Learned estimates of DFT results for materials that may not exist (not simulated directly)

[ML-HSE06+SOC] ZnSe/AlxGa1−xSb (x = 0.25) heterostructure, pseudomorphic on Zn0.8125Mg0.1875Se(110) (remark: this method failed a lab check): valence band offset (first layer relative to the second layer) = -1.98 eV
[ML-GGA-PBEsol] Sr4As2O (I4/mmm) (remark: without LO-TO splitting): highest optical phonon frequency at Γ = 349 cm⁻¹
[ML-r²SCAN] MnFeGa2(114) slab (P4/mmm): work function = 4.43 eV
[ML-r²SCAN+U] GdMnAsO6 (P312): effective mass of holes = 5.1 m0
[ML-r²SCAN] MoSi2/diamond(111) metal-semiconductor junction: interfacial energy σ = 3.80 J/m²
[ML-r²SCAN+rVV10 with HSE06 band edges] c-BN(100)/rhombohedral CuAlO2(01-12): valence band offset (film relative to the substrate) = -0.20 eV
[ML-r²SCAN+rVV10] Sn15MgTe16 (R3m): shear modulus = 22.4 GPa
[ML-r²SCAN+rVV10] amorphous Cu38Al36Ta26 oxide (remark: a learned potential made the glass): dens. = 5.79 g/cm³
[ML-r²SCAN+U] Mn2FeCuSbC2O11 (Pbam), (211) surface: surface formation energy = 0.74 J/m²
[ML-r²SCAN+rVV10 with HSE06 band edges] SrSn(010)/Ba2ZrO4(001) interface (remark: this method failed a lab check): Schottky barrier to the conduction band = 0.50 eV
[ML-r²SCAN and r²SCAN+rVV10] Li2MgGeTe4 (I-42m): low-frequency dielectric constant = 8.8
[ML-r²SCAN] Nb4ZnC2S (Cmmm): ωp = 3.53 eV
[ML-r²SCAN] Cr5B2(011) slab (Pmmn): work function = 4.41 eV
[ML-r²SCAN+rVV10] Au (C2/m), dilute Al solute: heat of solution with respect to the pure elemental solute = -0.79 eV
[ML-r²SCAN with HSE06's shift] amorphous strontium niobium oxide (Nb/(Sr+Nb) = 0.07) (remark: a learned potential made the glass; this method failed a lab check): predicted Tauc bandgap Eg = 3.87 eV
[ML-r²SCAN] TiCu2Al/F-terminated diamond(111) metal-semiconductor junction: interfacial energy σ = -4.08 J/m²
[ML-r²SCAN with HSE06 band edges] VRh/N-terminated diamond(100) metal-semiconductor junction (remark: this method failed a lab check): Schottky barrier to the conduction band = 3.33 eV
[ML-r²SCAN with HSE06's shift] a-LaBaHfON (18.7 at.% La, 11.6 at.% Ba, 11.2 at.% Hf, 50.8 at.% O and 7.6 at.% N) (remark: a learned potential made the glass; this method failed a lab check): predicted Tauc bandgap Eg = 3.57 eV
[ML-r²SCAN+rVV10] Ga3O3(AsO4) (R3m): shear modulus = 62 GPa
[ML-r²SCAN+rVV10] Au(111) on top of NaCl(001) (remark: this method failed a lab check): work of separation (WoS) = 0.41 J/m²
[ML-r²SCAN and r²SCAN+rVV10] Bi7InS12 (C2): electronic dielectric constant = 11.7
[ML-r²SCAN+rVV10] Rb2S(110)/CaMg2N2(0001), fit 2 (remark: this method failed a lab check): work of interfacial separation = 0.34 J/m²
[ML-r²SCAN+rVV10] P2/c Lu2WO6(001) on Fd-3m Si(111) (remark: this method failed a lab check): work of interfacial separation = 2.10 J/m²
[ML-r²SCAN with HSE06's shift] amorphous silicon hafnium oxide (Si0.7Hf0.3O2) (remark: a learned potential made the glass; this method failed a lab check): predicted Tauc bandgap Eg = 6.27 eV